Formula & Space group & Theory & Result \\
\hline
AgPd2(PO4)3 & No. 19 & ML-r²SCAN & hole polaron stabilization energy 156 meV \\
RaAl2Se4 & No. 125 & ML-r2SCAN+rVV10 & effective mass of holes in the a–b plane 1.2 m_0 \\